amorphous Ta0.9Sm0.1O2.4 on Ga2AsP
functional: ML-r2SCAN with hybrid band edges
remark: a learned potential made the glass; this method failed a lab check; 4f levels left out
conduction-band offset ΔE_c (Ta0.9Sm0.1O2.4 minus Ga2AsP): 0.83 eV

Bi3TaO7 in C222_1, no. 20
functional: ML-hybrid DFT (HSE06)
optical permittivity ε_opt: 5.65